# Predictions of a model fitted to DFT for materials that may not exist

With ML-r2SCAN+rVV10 with HSE06 band edges, we obtain for a film of tetragonal LaOBr(001) on cubic SiGe(110) a valence band step from the substrate to the film of -2.79 eV.
Calculations on a film of cubic RbCaF3(100) on cubic InAs(100) with ML-r2SCAN+rVV10 with HSE06 band edges yield a valence band step from the substrate to the film of -5.13 eV.
With ML-r2SCAN+rVV10 with HSE06 band edges, we obtain for a film of α-CdP2(100) on perovskite KMgH3(100), fit 3 a valence band step from the substrate to the film of 1.01 eV.
With ML-r2SCAN+rVV10 with HSE06 band edges, we obtain for a film of tetragonal SrO2(001) on tetragonal BaHI(001) a valence band step from the substrate to the film of -0.13 eV.
Calculations on a film of cubic CuI(100) on orthorhombic MoO3(100) with ML-r2SCAN+rVV10 with HSE06 band edges yield a valence band step from the substrate to the film of 2.69 eV.
With ML-r2SCAN+rVV10 with HSE06 band edges, we obtain for a film of monoclinic InTaO4(110) on orthorhombic SrGd2O4(001) (remark: 4f levels left out) a valence band step from the substrate to the film of -1.05 eV.
With ML-r2SCAN+rVV10 with HSE06 band edges, we obtain for a film of cubic LiBr(100) on cubic Rb2Se(110) a valence band step from the substrate to the film of -2.01 eV.
Calculations on a film of hexagonal BeO(0001)A on orthorhombic KAuO2(011) with ML-r2SCAN+rVV10 with HSE06 band edges yield a valence band step from the substrate to the film of -1.73 eV.
With ML-r2SCAN+rVV10 with HSE06 band edges, we obtain for a film of cubic CdSe(100) on tetragonal CaMoO4(001), fit 3 a valence band step from the substrate to the film of 3.17 eV.
With ML-r2SCAN+rVV10 with HSE06 band edges, we obtain for a film of cubic GeTe(111) on chalcopyrite-type CuPN2(110), fit 4 a valence band step from the substrate to the film of 1.25 eV.
Calculations on P63mc MgTe(11-20) on C2/m Sb2AsS2(20-1) with ML-r2SCAN+rVV10 with HSE06 band edges yield a valence band step from the substrate to the film of -1.20 eV.
Calculations on Pnna GeAsSe(001) on Fd-3m Ge(100), fit 2 with ML-r2SCAN+rVV10 with HSE06 band edges yield a valence band step from the substrate to the film of -1.48 eV.